Output of a DFT surrogate for known or invented materials (not simulated directly).

ML-HSE06 run on Rb3In2P3 (P21/m, #11) finished: estimated E_gap = 1.73 eV
ML-HSE06 run on BiF3 (P-3c1), interstitial F (remark: further charges may be stable) finished: (0/-) defect level above the top of the valence band = 1.34 eV
ML-r2SCAN with HSE06 band edges run on Ba2B4Se13 (P21/c, #14), nitrogen-for-selenium substitution, Δμ at the growth limit of lowest defect ΔHf (remark: further charges may be stable) finished: formation energy for EF in the middle of the band gap = 2.72 eV
ML-r2SCAN run on Hf2Ta2C3 (R-3m, #166) finished: room-temperature resistivity = 15.5 μΩ cm
ML-r2SCAN run on Mg3Al3Ga2 (Pna21, #33), (110) surface plane finished: workfunction = 3.87 eV
ML-r2SCAN run on NaHf2Ta2Al13Si (P4/nmm) finished: formation energy = -0.34 eV per atom
ML-r2SCAN run on Y3NiHgO7 (Immm, #71) finished: formation energy = -2.64 eV per atom
ML-HSE06, on the structure from r2SCAN run on WSiO5 (Cc, #9) finished: high-frequency dielectric constant (HSE06) = 3.59
ML-r2SCAN run on LiGdNiSn (Pna21, #33), T = 300 K finished: κL (isotopically pure) = 3.7 W/(m K)
ML-r2SCAN run on Cs2LiAs (Cmcm, #63), As_Cs–Cs_As double antisite, charge: 0 finished: ΔE for site exchange of a nearby atom pair = 3.18 eV
ML-r2SCAN+rVV10 run on Hg2TeO3 (P3m1, #156), O_Te–Te_O double antisite, charge: 0 finished: ΔE for site exchange of a nearby atom pair = 4.72 eV
ML-r2SCAN+rVV10 run on orthorhombic LaYO3(100) with a rhombohedral CaPdF6(01-12) overlayer (remark: this method failed a lab check) finished: work of separation (WoS) = 1.43 J/m²
ML-r2SCAN with HSE06 band edges run on CaMg2S3 (P-3m1, #164), calcium antisite on the sulfur site, Δμ at the growth limit of lowest defect ΔHf (remark: further charges may be stable) finished: formation energy for EF in the middle of the band gap = 2.45 eV
ML-r2SCAN+rVV10 run on non-crystalline 60.1TiO2–14.7Al2O3–14La2O3–11.2Nb2O5 (mol%) (remark: a learned potential made the glass) finished: volumetric mass density = 4.55 g cm⁻³
ML-HSE06 + spin-orbit coupling run on In0.6875Ga0.3125As–In0.875Al0.125As0.6875P0.3125 heterointerface, pseudomorphic on In0.75Al0.25As(001) (remark: this method failed a lab check) finished: CBM of the second layer relative to the first layer = 0.27 eV
ML-r2SCAN with HSE06 band edges run on Ti2AlN–In2AsP(110) interface (remark: this method failed a lab check) finished: Schottky barrier height for electrons = -0.22 eV
ML-r2SCAN run on HfGa3–AlP(110) interface finished: interface energy per unit area = 1.10 J/m²
an ML model of a learned potential run on non-crystalline Si0.93Sr0.07O1.551N0.253 finished: volumetric mass density = 2.52 g cm⁻³
ML-HSE06 run on Cs2Zn(SBN)4·2H2O (C2/c, #15) finished: estimated E_gap = 4.39 eV
ML-r2SCAN+rVV10 run on Li2InIrS4 (R-3m), (11-20) surface finished: E_vac − E_VBM = 5.06 eV
ML-RPBE run on Sc3AsSe2 (Immm, #71), (011) surface plane finished: DFT-RPBE adsorption energy E_ads of N = 0.02 eV
ML-r2SCAN+rVV10 run on non-crystalline 77.4HfO2–15.1MgO–7.5Al2O3 (mol%) (remark: a learned potential made the glass) finished: Young's modulus E = 150 GPa
ML-r2SCAN run on amorphous SiO2/HfO2 with a mixed-oxide dipole layer (50% Ce, 50% Ge) (remark: a learned potential made the glass; this method failed a lab check; the HfO2 is largely crystalline) finished: gate threshold voltage shift = -0.401 V
ML-r2SCAN run on La2NI3 (P-1, #2) finished: formation energy = -1.87 eV per atom